Estimates for ideal, clean interfaces

At the ML-estimated r2SCAN+rVV10 level, Fm-3m Fe3Al(100) on P-3m1 MgAl2C2(0001) (remark: this method failed a lab check: work of separation) shows a work of separation W_sep of 2.71 J m-2. At the ML-estimated r2SCAN+rVV10 level, the fcc Au(111)/cubic CsF(100) interface (remark: this method failed a lab check: work of separation) shows a work of separation W_sep of 0.35 J m-2. According to ML-estimated r2SCAN+rVV10, the hexagonal Zr5Al3C(10-10)/fcc Ag(111) interface has a work of separation W_sep of 2.51 J m-2. At the ML-estimated r2SCAN+rVV10 level, the trigonal Zr5Te6(11-20)/orthorhombic antiperovskite Sr3SiO(001) interface (remark: this method failed a lab check: work of separation) shows a work of separation W_sep of 1.08 J m-2. At the ML-estimated r2SCAN+rVV10 level, a Hf(0001) coating on B-ended TaB2(0001) (aluminium diboride type) (remark: this method has passed no lab check, and failed one on pairs that react) shows a work of separation W_sep of 6.7 J m-2. At the ML-estimated r2SCAN+rVV10 level, Fd-3m LaRh2(100) on P-3m1 Sb2Te(0001) shows a work of separation W_sep of 2.15 J m-2. According to ML-estimated r2SCAN+rVV10, P63/mmc Hf(10-10) on P42/mnm Ti2N(111) has a work of separation W_sep of 4.21 J m-2. At the ML-estimated r2SCAN+rVV10 level, Pnma Ir3Si4(100) on Pnma PtGe(001) shows a work of separation W_sep of 3.46 J m-2. According to ML-estimated r2SCAN+rVV10, the fcc Pt(111)/L12 HfIr3(111) interface has a work of separation W_sep of 5.35 J m-2. At the ML-estimated r2SCAN+rVV10 level, the trigonal Ta2C(10-10)/orthorhombic ScGe(001) interface shows a work of separation W_sep of 3.54 J m-2. At the ML-estimated r2SCAN+rVV10 level, the rhombohedral CaSnF6(01-12)/orthorhombic SrZnO2(001) interface shows a work of separation W_sep of 1.35 J m-2. At the ML-estimated r2SCAN+rVV10 level, the bcc Li(111)/β-BeO2H2(011) interface (remark: this method failed a lab check: work of separation) shows a work of separation W_sep of 0.7 J m-2.